Machine-learning estimates, not calculations

At the estimated DFT-HSE06 level, interstitial Na next to interstitial vanadium (V, which isn't a vacancy) in wurtzite AlN (P63mc) shows a binding energy of the complex for neutral defects (isolated defects minus complex) of 1.52 eV.
At the ML-estimated HSE level, vanadium in an interstitial position next to boron-site lanthanum in hexagonal BN shows a pair binding energy ((La_B–vanadium_i)¹⁺ from La_B⁰ + vanadium_i¹⁺, positive means attraction) of 1.55 eV.
At the surrogate HSE06 level, In at a site normally held by Sn with a single Sc atom replacing Sn as its nearest neighbour in litharge-type SnO shows a binding energy in the neutral charge state of 0.82 eV.
At the surrogate HSE06 level, an extra, interstitial K atom beside interstitial H in 4H-SiC (P63mc) shows a complex binding energy for total charge 0 of 0.89 eV.
At the ML-HSE06 level, a complex of lithium at an aluminum site and a P_O substitution in α-Al2O3 shows a binding energy (positive if they attract) (Li_Al(+1) + P_O(+3) → Li_Al–P_O(+4)) of 5.81 eV.
At the estimated HSE06 level, the Be_Zn-Si_O pair in wurtzite ZnO shows a binding energy evaluated at mid-gap of 0.54 eV.
According to surrogate HSE06, a nearest-neighbor pair of a F_i interstitial and a Cl atom at an interstitial site in zinc-blende InP (F-43m) has a binding energy for Cl_i(-1) + F_i(-1) → Cl_i–F_i(-2) of 0.11 eV.
At the ML-predicted HSE06 level, a complex of Cl replacing an O atom and a Sn_In substitution in bixbyite In2O3 shows a binding energy for E_F pinned at mid-gap of -0.67 eV.
According to ML-HSE06, Ag substituting for Si immediately neighbouring N occupying one Si site in diamond cubic Si has a binding energy (positive if they attract) (Ag_Si(0) + N_Si(0) → Ag_Si–N_Si(0)) of 1.88 eV.
According to surrogate HSE06, substitutional Sn on the Hf site adjacent to Be on the Hf sublattice in monoclinic HfO2 (P21/c) has a binding energy with the Fermi level at the host's own trapped hole's level of 0.33 eV.
According to ML-estimated HSE06, the Fe interstitial with Mn at an interstitial site as its nearest neighbour in wurtzite GaN (P63mc) has an association energy for Fe_i(0) + Mn_i(0) → Fe_i–Mn_i(0) of 0.64 eV.
According to surrogate HSE06, Ta on Si's site next to Ti on Hf's site in hafnon, HfSiO4 has a binding energy for E_F pinned at the valence band's top of 0.18 eV.
At the surrogate HSE06 level, the nearest-neighbour configuration of Ga at an interstitial site and W at a site normally held by Ga in β-Ga2O3 shows a binding energy (positive if they attract) (W_Ga(0) + Ga_i(+1) + e⁻ → W_Ga–Ga_i(0)) of 1.05 eV.
According to estimated HSE06, P at an O site paired with a Cu atom at an interstitial site in rutile SnO2 (P42/mnm) has a fixed-charge binding energy for P_O(-1) + Cu_i(+1) → P_O–Cu_i(0) of 1.2 eV.
According to estimated HSE06, a nearest-neighbor pair of a Be_i interstitial and a Si_Ga substitution in ZB GaAs has a neutral complex dissociation energy of 0.4 eV.
At the surrogate HSE06 level, the Te-on-N substitution immediately neighbouring one B atom in place of a host Si atom in β-Si3N4 shows a binding energy for E_F pinned at the conduction band's bottom of 0.59 eV.